Machine-learning estimates, not calculations

With estimated r2SCAN+rVV10, we obtain for Im-3m Na(111) on P63/mmc Mg(10-11) a work of separation W_sep of 0.7 J m-2.

With estimated r2SCAN+rVV10, we obtain for a Li (110) coating on Ta-ended TaN (10−11) (tungsten carbide structure) (remark: this method has passed no lab check, and failed one on pairs that react) a work of separation W_sep of 2.1 J m-2.

Calculations on RuAl (100) [Pm-3m]/MgF2 (100) [P4_2/mnm] with estimated r2SCAN+rVV10 (remark: this method failed a lab check: work of separation) yield a work of separation W_sep of 0.9 J m-2.

With estimated r2SCAN+rVV10, we obtain for NbGa3 (001) [I4/mmm]/Ti2AlN (0001) [P6_3/mmc] a work of separation W_sep of 4.4 J m-2.

Calculations on P42/mnm CoGa3(100) on Fm-3m LaTe(100) with estimated r2SCAN+rVV10 yield a work of separation W_sep of 1.7 J m-2.

Calculations on ThN (100) [Fm-3m]/Sr3GeO (010) [Pnma] with estimated r2SCAN+rVV10 (remark: this method failed a lab check: work of separation) yield a work of separation W_sep of 1.2 J m-2.

Calculations on YAg (111) [Pm-3m]/CdZnTe2 (001) [P-4m2] [zincblende (100)] with estimated r2SCAN+rVV10 (remark: this method failed a lab check: work of separation) yield a work of separation W_sep of 1.9 J m-2.

With estimated r2SCAN+rVV10, we obtain for Sr(001) on KMgF3(110) (cubic perovskite structure) (remark: this method failed a lab check: a work of adhesion's change between two substrates) a work of separation W_sep of 0.5 J m-2.

With estimated r2SCAN+rVV10, we obtain for Hf (10-10) [P6_3/mmc]/TbHg (110) [Pm-3m] a work of separation W_sep of 2.9 J m-2.

With estimated r2SCAN+rVV10, we obtain for Ag (100) [Fm-3m]/SmSI (0001) [R-3m] (remark: this method failed a lab check: work of separation) a work of separation W_sep of 0.4 J m-2.

Calculations on R-3m TlBiS2(10-11) on R-3m RbHoS2(10-11) with estimated r2SCAN+rVV10 yield a work of separation W_sep of 0.9 J m-2.

Calculations on Pt3Te4 (0001) [R-3m]/Cu3Al (001) [Pmmn] with estimated r2SCAN+rVV10 yield a work of separation W_sep of 1.2 J m-2.